Estimates, from a fitted model

# ML-estimated χ [eV]; ML-estimated Debye characteristic temperature [kelvins]; ML-estimated average atomic volume [Å³]; ML-estimated melting point [kelvins]
TiCu3S5 = 4.19 302 18.44 1170
N2CTeSCl2 = 4.15 174 21.9 420
Sn0.4Co1.6N2 = 4.34 447 10.92 1451
ScNiTlS4 = 3.62 237 20.8 1177
BaTl2WO5 = 2.06 173 18.93 1156
KCeSiSe4 [P21] = 3.54 187 28.7 1303
Zn1.6Sn0.4N2 = 4.04 468 12.04 1516
BaHg2P2 = 3.02 191 25.6 1041